Rough figures, taken from calculations and perturbed at random

Q: What does approximate HSE06 give for a Nb–H defect pair (Nb_Hf–Hᵢ) in monoclinic hafnium oxide in P2₁/c, no. 14?
A: The pairing energy (Fermi level in the middle of the gap, > 0 is attractive) is 0 eV.

Task: estimate the approximate HSE06 result for Ca on Al's site next to Si on Al's site in α-Al2O3 in R-3c.
Answer: pairing energy ((Ca_Al–Si_Al)²⁻ from Ca_Al⁻ + Si_Al⁻, > 0 is attractive) 0.24 eV

Q: What does approximate HSE06 give for an O–P defect pair (OC–PSi) in 3C-silicon carbide in F4̄3m, no. 216?
A: The pairing energy (Fermi level at the conduction band minimum, > 0 is attractive) is 1.19 eV.

Task: estimate the approximate HSE06 result for Al on Si's site next to Ge on Si's site in α-quartz SiO2 in P3221.
Answer: pairing energy (neutral pair from neutral constituents, > 0 is attractive) 0.37 eV

Q: What does approximate HSE06 give for a Fe–N defect pair (FeGa–NO) in β-gallium oxide?
A: The pairing energy ((Fe_Ga–N_O)⁻ from Fe_Ga⁰ + N_O⁻, > 0 is attractive) is 0.09 eV.